Compound; Symmetry; System; Functional; Result
Zr2GaAgO6; P3m1; at 300 K; ML-r²SCAN; lattice thermal conductivity along the c axis 2.49 W m⁻¹ K⁻¹
Ba2GeS3F2; Pnma; -; ML-r²SCAN; estimated derivative of the band gap with respect to ln V 0.05 eV